ML-DFT-r2SCAN gives Cs$_{3}$Y$_{3}$Cr$_{9}$S$_{16}$ (I4/mmm, No. 139) a mean atomic volume of 21.9 Å3/atom. ML-DFT-r2SCAN gives ScPaNbNiIr$_{8}$ (Cmmm, No. 65) a mean atomic volume of 15.4 Å3/atom. ML-r2SCAN+U predicts that Rh$_{2}$FeRuO$_{6}$ (R$\bar{3}$, No. 148) has a mean atomic volume of 10.5 Å3/atom. ML-DFT-HSE06 gives Sr2V3O9 (P21) a mean atomic volume of 13.8 Å3/atom. ML-DFT-r2SCAN predicts that Cr$_{4}$As$_{4}$S (C2/m, No. 12) has a mean atomic volume of 16.9 Å3/atom. ML-DFT-r2SCAN gives NbPd$_{8}$Sb$_{2}$ (Imm2, No. 44) a mean atomic volume of 16.9 Å3/atom. ML-r2SCAN+rVV10 predicts that Dy3ZnIn3Se6S4 (Pnnm) has a mean atomic volume of 24.4 Å3/atom. ML-DFT-r2SCAN gives PtCrPd4 (P4/mmm) a mean atomic volume of 14.8 Å3/atom.